HgAuF₄ [No. 15], V_F, defect formation energy minimized over growth conditions
functional: ML-r²SCAN with HSE06 band edges
remark: further charges may be stable
formation energy ΔEf with the Fermi level at the center of the bandgap: 0.93 eV

Dy₂ZnTeO₆ [No. 14]
functional: ML-HSE06
optical permittivity ε_opt: 4.55

amorphous Ge₄₆As₁₁Te₂₄S₁₉ (at.%)
functional: ML-r²SCAN with HSE06's shift
remark: a learned potential made the glass; this method failed a lab check
estimated Tauc gap energy ET: 0.50 eV

IrTe₂/Ga₂AsSb(001) interface
functional: ML-r²SCAN with HSE06 band edges
remark: this method failed a lab check
n-type barrier height: 0.29 eV

KHgAl3Si3O12 [P63]
functional: ML-r²SCAN
ΔHf: -2.80 eV per atom

Tl₂Ce₂PaS₆ [No. 12]
functional: ML-r²SCAN+rVV10
estimated band-gap energy: 0.45 eV

Sc₅Si₃/Si(111) interface, with interfacial Li
functional: ML-r²SCAN
interface energy E_int: 0.52 J m⁻²

rhombohedral BaSnF₆(112̄0)/rhombohedral NaYS₂(101̄4) heterointerface, lattice match 3
functional: ML-r²SCAN+rVV10 with HSE06 band edges
valence band offset (BaSnF₆ relative to NaYS₂): -5.43 eV

amorphous SiO₂–Ta₂O₅–MgO (68.4 mol% SiO₂, 26.6 mol% Ta₂O₅, 5.1 mol% MgO)
functional: ML-r²SCAN
remark: a learned potential made the glass
estimated band gap including tail states: 3.89 eV

Ca8As2Te5 [R-3m]
functional: ML-r²SCAN+rVV10
ΔHf: -1.72 eV per atom

monolayer ZrS2 on Rh(111)
functional: ML-r²SCAN+rVV10 with HSE06 band edges
remark: this method failed a lab check
n-type barrier height: 0.64 eV

amorphous Al₂O₃–SiO₂–Y₂O₃ (30.1 mol% Al₂O₃, 49.6 mol% SiO₂, 20.3 mol% Y₂O₃)
functional: ML-r²SCAN
remark: a learned potential made the glass
estimated band gap including tail states: 4.52 eV

amorphous CaO–HfO₂–GeO₂ (58 mol% CaO, 34 mol% HfO₂, 8 mol% GeO₂)
functional: ML-r²SCAN+rVV10
remark: a learned potential made the glass
ρ: 5.39 g/cm3

Ge–a-Si₀.₈La₀.₂O₁.₉ interface
functional: ML-r²SCAN with hybrid band edges
remark: a learned potential made the glass; this method failed a lab check
conduction band offset (Si₀.₈La₀.₂O₁.₉ relative to Ge): 4.03 eV

MgZn₂Ir₃ [No. 141]
functional: ML-r²SCAN
plasma frequency ωp: 6.54 eV

Li₂SnS₃ [No. 1]
functional: ML-r²SCAN
electron effective mass m*: 0.61 m_0

crystalline Ta3ScC4 on amorphous Al2O3
functional: ML-r²SCAN
remark: a learned potential made the glass
rigid work of separation: 1.50 J m⁻²

NaErHg₆S₈ [No. 164], temperature: 300
functional: ML-r²SCAN
κL (avg., isotopically pure, 300 K, r2SCAN-BTE): 0.84 W m-1 K-1

Ti₆ZnSn [No. 187]
functional: ML-r²SCAN
bulk elastic modulus: 115 GPa

fcc Cu(100)/orthorhombic Sc₂S₃(001)
functional: ML-r²SCAN+rVV10 with HSE06 band edges
remark: this method failed a lab check
n-type barrier height: 0.20 eV

cubic TiW(110) [bcc (110)] grown on tetragonal Ba₂CaWO₆(112)
functional: ML-r²SCAN+rVV10
remark: this method failed a lab check
interface separation energy: 2.31 J m⁻²

AgZn3ScSe5 [C2221]
functional: ML-r²SCAN+rVV10
elastic shear modulus: 18.0 GPa

Zn/GaN(0001) interface
functional: ML-r²SCAN with HSE06 band edges
remark: this method failed a lab check
n-type barrier height: 1.00 eV

LiPtAuO₄ [No. 25]
functional: ML-r²SCAN
elastic shear modulus: 37.8 GPa